* CaAl4As2O12 (I4/m): ML-DFT-r2SCAN hole polaron mass 8.2 m_e
* YbAuV (Pnma): ML-DFT-r2SCAN bulk over shear modulus 2.24
* ScVZn2 (P4/mmm): ML-DFT-r2SCAN formation energy with spin-orbit coupling -0.22 eV/atom
* Rb3HgNi2F9 (P-3m1): ML-r²SCAN+U shifted to the HSE06 gap Abbe number 50.4
* Rb3Tb2Br9 (R-3c): ML-r²SCAN+rVV10 Debye temperature 126 K
* ZrNi on Ge(001): ML-r²SCAN with HSE06 band edges (remark: this method failed a lab check) hole barrier 0.22 eV
* InMoS6 (Pm): ML-r²SCAN+rVV10 mean sound speed 2.24 km/s
* H30C19Br2O8 (P-1): ML-r²SCAN+rVV10 bulk over shear modulus 2.16
* Na2Gd8TiS13 (P21/m): ML-r²SCAN+rVV10 elastic constant (C11) 115 GPa
* Mg3Au8 (C2/m): ML-DFT-r2SCAN daylight through a 10 nm film 36.9 %
* BaMgCdSe3 (Cmcm): ML-r²SCAN+rVV10 zero point energy 23.3 meV/atom
* ZrPt4As2 (R-3m): ML-DFT-r2SCAN sunlight absorbed by an opaque piece 41.7 %